ZnO(0001) with an ErAu overlayer by ML-DFT-r2SCAN => interfacial energy per unit area (γ_int) -4.26 J/m2
Ca₃Al₂F₁₂ (Ia3̄d, No. 230) by ML-r2SCAN+rVV10 => CBM effective mass 0.60 m_e
Ge/amorphous ZrₓSi₁₋ₓO₂ (x = 0.6) interface by ML-r2SCAN with hybrid band edges (remark: a learned potential made the glass; this method failed a lab check) => conduction band offset (Zr₀.₆Si₀.₄O₂ relative to Ge) 2.81 eV
RhTe₂–MoSSe monolayer (Se side down) interface by ML-r2SCAN+rVV10 with HSE06 band edges (remark: this method failed a lab check) => electron injection barrier 1.19 eV
Ni3Si on O-terminated diamond(001) by ML-r2SCAN with HSE06 band edges (remark: this method failed a lab check) => electron injection barrier 3.31 eV
molybdenum (Pm3̄n, No. 223), dilute Ge impurity by ML-DFT-r2SCAN => solution enthalpy referenced to the pure solute element -0.35 eV
La2Cr2I (P63/mmc), (0001) surface by ML-RPBE => RPBE adsorption energy of C 2.15 eV
glassy Ge–Ta–O (30.3 at.% Ge, 2.6 at.% Ta and 67.1 at.% O) by ML-DFT-HSE06 (remark: a learned potential made the glass) => estimated band gap including tail states 4.89 eV
GaN/amorphous Al₀.₆La₀.₄O₁.₅ interface by ML-r2SCAN with hybrid band edges (remark: a learned potential made the glass; this method failed a lab check) => conduction band offset (Al₀.₆La₀.₄O₁.₅ relative to GaN) 2.17 eV
amorphous Sb40Ga11Se21Te28 by an ML model of a learned potential => density 5.64 g/cm3
La4Rh3 on Ge(001) by ML-DFT-r2SCAN => interfacial energy per unit area (γ_int) -0.73 J/m2
Zn(0001)/orthorhombic perovskite-type YAlO₃(010) interface by ML-r2SCAN+rVV10 (remark: this method failed a lab check) => work of interfacial separation per unit area 1.49 J/m2
glassy Ta–Al–Nb–O (23.6 at.% Ta, 3.2 at.% Al, 2.7 at.% Nb and 70.5 at.% O) by ML-r2SCAN+rVV10 (remark: a learned potential made the glass) => elastic modulus 89 GPa
Mg₃W₂O₉ (C2/c, No. 15) by ML-DFT-r2SCAN => static k value 13.5
Ba₃Pd₇Sn₂ (R3̄m, No. 166) by ML-DFT-r2SCAN => bulk modulus B_0 78 GPa
Y(0001)/SnO2-ended cubic perovskite-type BaSnO₃(001) interface by ML-r2SCAN+rVV10 (remark: this method failed a lab check) => work of interfacial separation per unit area 3.88 J/m2
Sc3Mn10Fe6B9C3 (Cm) by ML-r2SCAN, from the Fermi surface => direction-averaged plasma frequency 1.70 eV
CdSrTeS (R3m) by ML-HSE06+D3 => estimated band gap 2.08 eV
Mn₂VPd (P4/mmm, No. 123), (001) surface by ML-DFT-r2SCAN => surface energy γ 1.81 J/m2
iridium (I4̄3m, No. 217), dilute Y impurity by ML-DFT-r2SCAN => solution enthalpy referenced to the pure solute element -0.84 eV
Si(111) with a Sc₃In overlayer, with segregated F by ML-DFT-r2SCAN => interfacial energy per unit area (γ_int) -2.02 J/m2
glassy BCN (atomic ratio B:C:N = 26:65:9, 2.449 g/cm3) by ML-r2SCAN+rVV10 (remark: a learned potential made the glass) => elastic modulus 306 GPa
Sc5Pd3 (Fddd), Sc migration by the vacancy mechanism, path: the easiest by ML-r2SCAN on a learned potential's paths => migration barrier 0.56 eV
Ca2MgWO6 (P21/c), Li on Ca's site by ML-DD-RSH-CAM (remark: further charges may be stable) => E(1+/0) - E_VBM 1.77 eV